Properties predicted by machine learning for possibly hypothetical materials (not calculations).

ML-r²SCAN+rVV10 run on Pt(001)/PtSi(111) (MnP type) interface (remark: this method failed a lab check) finished: adhesion work (no more than twice the surface energy of the metal) = 3.95 J/m2
ML-r²SCAN+rVV10 run on Hf(0001) on TiO2-ended SrTiO3(001) (cubic perovskite structure) (remark: this method failed a lab check) finished: adhesion work (no more than twice the surface energy of the metal) = 2.93 J/m2
ML-r²SCAN+rVV10 run on Li(110)/Nb2C(01−11) (anti-CdI2 type) interface (remark: this method failed a lab check) finished: adhesion work (no more than twice the surface energy of the metal) = 1.07 J/m2
ML-r²SCAN+rVV10 run on Nb(110)/CaMoO4(001) (scheelite type) interface (remark: this method failed a lab check) finished: adhesion work (no more than twice the surface energy of the metal) = 1.97 J/m2
ML-r²SCAN+rVV10 run on Ir(111) on RhSi(110) (FeSi structure) (remark: this method failed a lab check) finished: adhesion work (no more than twice the surface energy of the metal) = 3.81 J/m2
ML-r²SCAN+rVV10 run on Cu3Au(111)/Al2SiO5(001) (andalusite type) interface (remark: this method failed a lab check) finished: adhesion work (no more than twice the surface energy of the metal) = 0.85 J/m2
ML-r²SCAN+rVV10 run on Ag(111) on V-ended V3Si(111) (A15 structure) (remark: this method failed a lab check) finished: adhesion work (no more than twice the surface energy of the metal) = 2.47 J/m2
ML-r²SCAN+rVV10 run on Mo(110)/YTaO4(−111) (M′-fergusonite type) interface (remark: this method failed a lab check) finished: adhesion work (no more than twice the surface energy of the metal) = 1.67 J/m2
ML-r²SCAN+rVV10 run on Cu(111)/Sr-terminated SrVO3(001) (cubic perovskite type) interface (remark: this method failed a lab check) finished: adhesion work (no more than twice the surface energy of the metal) = 1.05 J/m2
ML-r²SCAN+rVV10 run on Mo(110)/MoSi2(101) (molybdenum disilicide type) interface (remark: this method failed a lab check) finished: adhesion work (no more than twice the surface energy of the metal) = 4.68 J/m2
ML-r²SCAN+rVV10 run on Mo(110)/VB(111) (CrB type) interface (remark: this method failed a lab check) finished: adhesion work (no more than twice the surface energy of the metal) = 5.5 J/m2
ML-r²SCAN+rVV10 run on W(110) on Li3PO4(010) (lithiophosphate structure) (remark: this method failed a lab check) finished: adhesion work (no more than twice the surface energy of the metal) = 0.72 J/m2
ML-r²SCAN+rVV10 run on Re(0001)/LaOBr(001) (matlockite type) interface (remark: this method failed a lab check) finished: adhesion work (no more than twice the surface energy of the metal) = 0.53 J/m2
ML-r²SCAN+rVV10 run on Cu3Au(111)/CeO2(111) (fluorite type) interface (remark: this method failed a lab check) finished: adhesion work (no more than twice the surface energy of the metal) = 1.10 J/m2
ML-r²SCAN+rVV10 run on Al(111)/NiSi(111) (MnP type) interface (remark: this method failed a lab check) finished: adhesion work (no more than twice the surface energy of the metal) = 2.01 J/m2
ML-r²SCAN+rVV10 run on K(110) on V-ended SrVO3(001) (cubic perovskite structure) (remark: this method failed a lab check) finished: adhesion work (no more than twice the surface energy of the metal) = 0.313 J/m2